Machine-learning estimates, not calculations

| Compound | Method | Remark | Work of separation (WoS) [J/m^2] |
|---|---|---|---|
| F-43m ZnTe(110) on Pnma GeSe(001) | surrogate r2SCAN+rVV10 | - | 0.3 |
| TiB2(10-11) (P6/mmm)/CuGaSe2(101) (I-42d) junction | surrogate r2SCAN+rVV10 | this method failed a lab check: work of separation | 1.7 |
| TaAs2(10-1) (C2/m)/TmTl(111) (Pm-3m) junction | surrogate r2SCAN+rVV10 | - | 2.3 |
| MgAl2C2(10-11) (P-3m1)/BaS3(100) (P-421m) junction | surrogate r2SCAN+rVV10 | - | 1 |